# Properties predicted by machine learning for materials that may not exist

We ran ML-DFT-r2SCAN on the (011) surface of Ba2HOI (Cmme) and found that its ionization potential is 4.68 eV.
When the (001) surface of TlNiInI6 (P-1) is calculated with ML-r²SCAN+U+rVV10, the ionization potential is 6.16 eV.
We ran ML-DFT-r2SCAN on the orthorhombic VPO5(101) surface (C222_1) and found that its ionization potential is 8.38 eV.
When the (010) surface of NdInTa2O8 (Cmm2) is calculated with ML-DFT-r2SCAN (remark: 4f levels left out), the ionization potential is 7.18 eV.